orthorhombic CoGeLuO5 (space group Pbam); ML-r2SCAN; h⁺ polaron binding energy 275 meV
rhombohedral AlSSbTe2 (space group R3m); ML-r²SCAN+rVV10 and r²SCAN; h⁺ polaron binding energy 22.4 meV
monoclinic O7P2Zn2 (space group C2/c); ML-r2SCAN; h⁺ polaron binding energy 339 meV
orthorhombic Al4As5InTeZn (space group Pmc2_1); ML-r2SCAN; h⁺ polaron binding energy 14.9 meV
triclinic Cu4Ge2S4SeTe3Zn2 (space group P-1); ML-r2SCAN; h⁺ polaron binding energy 8.6 meV
monoclinic Gd2O6PtZn (space group P2_1/c); ML-r2SCAN; h⁺ polaron binding energy 163 meV
rhombohedral In2O6ScY (space group R-3); ML-r2SCAN; h⁺ polaron binding energy 279 meV
tetragonal Ca4OPSb (space group I4mm); ML-r2SCAN; h⁺ polaron binding energy 48 meV